Learned estimates of DFT results:

| compound | space group | system | method | remark | result |
|---|---|---|---|---|---|
| TiOs/GaSb (001) interface | - | - | ML-r2SCAN with HSE06 band edges | this method failed a lab check | n-type barrier height 0.39 eV |
| C2LiMnO6 | P-1 | - | ML-r2SCAN+U+rVV10 | - | ΔH_f -1.79 eV/atom |
| a-Ge25Sb9Se66 | - | - | ML-r2SCAN+D3 | a learned potential made the glass | formation energy -0.18 eV/atom |
| Ag3Sn (001) (Pmmn)/ZnS (110) (F-43m) | - | - | ML-r2SCAN+rVV10 with HSE06 band edges | this method failed a lab check | n-type barrier height 1.62 eV |
| AlLu3Se2 | Immm | - | ML-r2SCAN meta-GGA | - | room-temperature resistivity 25.4 μΩ·cm |
| Na10Tl2BrCl16F5 | I-4 | - | ML-r2SCAN meta-GGA | without LO-TO splitting | highest Γ-point phonon frequency 391 cm-1 |
| R32 Ni3S2(10-11) on P212121 Ag2SiO3(001) | - | - | ML-r2SCAN+rVV10 with HSE06 band edges | this method failed a lab check | n-type barrier height 0.60 eV |
| Li3MnO3 | P4_2/mnm | O_i defect | ML-PBE0 | further charges may be stable | E(1+/0) - E_VBM 0.77 eV |
| Sr5Ga3Ge2SbO16 | Cc | (33-1) surface, from the bulk band edges | ML-HSE06 hybrid DFT | - | ionization potential 7.23 eV |
| amorphous Zr44Al39Nb17 oxide | - | - | ML-r2SCAN+rVV10 | a learned potential made the glass | Young's modulus of elasticity 134 GPa |
| C4N8Y3Zn | P-1 | - | ML-r2SCAN meta-GGA | - | average linear thermal expansion coefficient at 300 K 9.0 10⁻⁶/K |
| FeSeY2 | R-3m | (10-14) slab | ML-r2SCAN meta-GGA | - | E_vac − E_F 3.19 eV |